Estimates from a network trained on simulations for known or invented materials (not calculations).

ML-DFT-HSE06 run on pyroxene Ge2NaO6V finished: electronic permittivity = 3.3
ML-DFT-HSE06 run on BaNi2O3 (Cmmm) finished: electronic permittivity = 4.7
ML-PBE0 run on As2BaO5Zn (P-1) finished: electronic permittivity = 3.2
ML-r²SCAN+U+rVV10 and HSE06 run on F6FeY (C2/m) finished: electronic permittivity = 2.2